Surrogate-model predictions

- tetragonal Nb3B2 (110) on top of monoclinic Lu2SiO5 (20-1): estimated r2SCAN+rVV10 (remark: this method failed a lab check: work of separation) W_sep 1.78 J m-2
- tetragonal CdGeAs2 (100) on top of chalcopyrite MgGeP2 (001): estimated r2SCAN+rVV10 W_sep 1.64 J m-2